Rough figures, taken from calculations and perturbed at random

crystal; case; method; remark; result
monoclinic ZrO2; Sr-on-Zr substitution immediately neighbouring N on the O sublattice; approximate HSE06; -; transition level above valence band (-1/-3) 2.36 eV
LaAlO3; interstitial In with charge +1, rhombohedral; approximate HSE06; r2SCAN's barrier changed by -0.31 eV from the smaller supercell to the larger, so it may not be converged in the cell's size; hopping barrier for long-range diffusion (within the (0 0 1) plane) 0.81 eV